Machine-learning estimates for real and hypothetical materials (not calculations).

Crystal & Space group & System & Functional & Ionization potential (IP) [eV] \\
\hline
Cu2Hg2CdZn3Al2Te10(10-1) & C2 & - & ML-r²SCAN+rVV10 & 5.16 \\
SiBI7(11-26) & R3 & - & ML-r2SCAN & 6.40 \\
Ba2NAt(10-14) & R-3m & - & ML-r²SCAN+rVV10 & 3.04 \\
Na3CeY2S6(40-1) & C2/m & - & ML-r2SCAN & 3.02 \\
CsCu2NbTe4 & C2 & (100) surface & ML-r²SCAN+rVV10 & 4.17 \\
Ca(H2PO2)2 (calcium hypophosphite) & C2/c & (110)-oriented surface & ML-r2SCAN & 7.02 \\
Zn4O9(10-14) & R-3c & - & ML-r²SCAN+rVV10 & 5.53 \\
C6H24Cl6N3Sb & P-1 & (1-11) surface & ML-r²SCAN+rVV10 & 6.32 \\
K2SrSnTe4(001) & P21212 & - & ML-r²SCAN+rVV10 & 4.26 \\
HfTi7O16(100) & Immm & - & ML-r2SCAN & 7.62 \\
Y3AlO6(-111) & P-1 & - & ML-r2SCAN & 5.90 \\
NaCl·H2O(211) & Pmma & - & ML-r2SCAN & 6.79 \\
ScNbO4 (scandium niobate) & Cmcm & (010)-oriented surface & ML-r2SCAN & 8.15 \\
Rb2SiTe4(100) & P21/c & - & ML-r²SCAN+rVV10 & 4.50 \\
In3BAs4(102) & I-42m & - & ML-r2SCAN & 5.09 \\
MgGa2SiN4(110) & Pmn21 & - & ML-r²SCAN+rVV10 & 5.21 \\